Surrogate-model predictions

According to surrogate r²SCAN+rVV10, a GaGeTe(0001) (R-3m)/Ba$_2$ZnBi$_2$(110) (Ibam) stack has a separation work of 0.4 J m⁻².
At the surrogate r²SCAN+rVV10 level, a PdTe(10-10) (P6$_3$/mmc)/Sr$_2$SnS$_4$(100) (Ama2) stack (remark: this method failed a lab check: work of separation) shows a separation work of 0.4 J m⁻².
At the surrogate r²SCAN+rVV10 level, a TiSi(210) (Pnma)/SmRh(100) (Pm-3m) stack shows a separation work of 3.8 J m⁻².
At the surrogate r²SCAN+rVV10 level, the Cu(111)–HfGeO$_4$(112) (scheelite type) interface (remark: this method failed a lab check: a work of adhesion's change between two substrates) shows an ideal work of separation (W$_{sep}$) of 1.6 J m⁻².
At the surrogate r²SCAN+rVV10 level, a Ni$_3$Sn$_4$(100) (C2/m)/Nb$_3$Au(100) (Pm-3n) stack shows a separation work of 3.7 J m⁻².
According to surrogate r²SCAN+rVV10, Pm-3n W(110) on C2/m Ta2Te3(20-1) has a separation work of 1.6 J m⁻².
According to surrogate r²SCAN+rVV10, P6/mmm LaZn5(0001) on P21/c MoO2(010) has a separation work of 2 J m⁻².
According to surrogate r²SCAN+rVV10, a LaYO$_3$(001) (Pnma)/PbSe(110) (Fm-3m) stack has a separation work of 1.1 J m⁻².
At the surrogate r²SCAN+rVV10 level, a ZrSiSe(001) (P4/nmm)/Nd(0001) (P6$_3$/mmc) stack shows a separation work of 1.6 J m⁻².
According to surrogate r²SCAN+rVV10, a HoHg(100) (Pm-3m)/ScRh$_3$(100) (Pm-3m) stack has a separation work of 4.3 J m⁻².
At the surrogate r²SCAN+rVV10 level, a Co$_2$MnSi(110) (Fm-3m)/IrO$_2$(100) (P4$_2$/mnm) stack shows a separation work of 3.1 J m⁻².
At the surrogate r²SCAN+rVV10 level, a ThN(100) (Fm-3m)/AgIn$_5$Se$_8$(001) (P-42m) stack (remark: this method failed a lab check: work of separation) shows a separation work of 1.5 J m⁻².
At the surrogate r²SCAN+rVV10 level, a LaCu$_2$(10-11) (P6/mmm)/AgGaSe$_2$(110) (I-42d) stack (remark: this method failed a lab check: work of separation) shows a separation work of 1.8 J m⁻².
At the surrogate r²SCAN+rVV10 level, a ZrRu(100) (Pm-3m)/Fe(110) (Im-3m) stack shows a separation work of 4.3 J m⁻².
According to surrogate r²SCAN+rVV10, a Tb(0001) (P6$_3$/mmc)/Co$_2$AlSi$_2$(01-11) (P-3m1) stack has a separation work of 3.4 J m⁻².
According to surrogate r²SCAN+rVV10, I4/mcm V5Si3(110) on P63/mmc Ti2AlC(0001) has a separation work of 4.3 J m⁻².